Surrogate-model predictions

We ran ML-r2SCAN+rVV10 on TiAl₃(001) with a CuSe₂(101) overlayer and found that its work of separation is 2.73 J/m².
We ran ML-r2SCAN+rVV10 on MgAg(100) with a PdSi(101) overlayer and found that its work of separation is 2.32 J/m².
When a film of TiN(001) on Al₂O₃(100) (β-gallia structure) is calculated with ML-r2SCAN+rVV10 (remark: this method failed a lab check: a work of adhesion's change between two substrates), the work of separation is 0.61 J/m².
We ran ML-r2SCAN+rVV10 on a film of Na(110) on Al-ended Nb₂AlC(0001) (211 MAX structure) (remark: this method has passed no lab check, and failed one on pairs that react) and found that its work of separation is 1.15 J/m².
We ran ML-r2SCAN+rVV10 on Bi₂O₂Te(112) with a Ni₂Si(100) overlayer (remark: this method failed a lab check: work of separation) and found that its work of separation is 1.79 J/m².
When hexagonal YSi₂(10-11) with a Hf₂Si(101) overlayer is calculated with ML-r2SCAN+rVV10, the work of separation is 2.86 J/m².
When Pt₂Ge(11-21) with an YCo₅(10-10) overlayer is calculated with ML-r2SCAN+rVV10, the work of separation is 3.37 J/m².
When Im-3m Na(100) on Fm-3m ScN(100) is calculated with ML-r2SCAN+rVV10 (remark: this method failed a lab check: work of separation), the work of separation is 0.5 J/m².
We ran ML-r2SCAN+rVV10 on YN(100) with a Ti₆O(10-10) overlayer (remark: this method failed a lab check: work of separation) and found that its work of separation is 3.51 J/m².
When a film of Li(110) on TiO₂(001) (brookite structure) is calculated with ML-r2SCAN+rVV10 (remark: this method failed a lab check: a work of adhesion's change between two substrates), the work of separation is 2.14 J/m².
When KYS₂(10-14) with a Nb(100) overlayer is calculated with ML-r2SCAN+rVV10 (remark: this method failed a lab check: work of separation), the work of separation is 1.24 J/m².
When SrNiF₆(11-20) with a RuO₂(100) overlayer is calculated with ML-r2SCAN+rVV10 (remark: this method failed a lab check: work of separation), the work of separation is 0.87 J/m².